| crystal | symmetry | functional | unscreened plasma energy of the conduction electrons [eV] |
|---|---|---|---|
| Mg2Pd4SnSb3 | P-6m2 | ML-r²SCAN | 4.62 |
| Ag2La3ScSi4Ti2 | P-1 | ML-r²SCAN | 1.64 |
| HfNNi2 | P63/mmc | ML-r²SCAN | 3.62 |
| Ag2Au2Y7 | Imm2 | ML-r²SCAN | 2.06 |
| Ca2PdCu | Fm-3m | ML-r²SCAN | 5.61 |
| Ag5Ca8Ga4Zn4 | C2/m | ML-r²SCAN | 3.01 |
| Ru4ScSn6 | I-42m | ML-r²SCAN | 1.57 |
| Ga2Ni | I4/mcm | ML-r²SCAN | 6.84 |
| FeIn2Li | Fm-3m | ML-r²SCAN | 4.06 |
| AgMg2Si | P21/m | ML-r²SCAN | 5.11 |
| CaYZn2 | P4/mmm | ML-r²SCAN | 4.46 |
| Sc2Te | Cmcm | ML-r2SCAN+rVV10 | 2.50 |